# Values estimated by a neural network for real and hypothetical materials

We ran ML-r²SCAN+U on CoC2O4 (P21/c, No. 14) and found that its pressure derivative of the band gap is -30 meV/GPa.
When Ta2Ti2Cu3O12 (C2/m, No. 12) is calculated with ML-r²SCAN+U, the largest spin magnetic moment in an atom-centered sphere is 0.70 μ_B.